Predictions of a model fitted to DFT (not calculations).

Ni$_{2}$Ga$_{3}$/GaAs(001)
functional: ML-r²SCAN with HSE06 band edges
remark: this method failed a lab check
electron barrier: 0.66 eV

Mo$_{8}$P$_{5}$/Si(001), with segregated S
functional: ML-r²SCAN with HSE06 band edges
remark: this method failed a lab check
electron barrier: 0.48 eV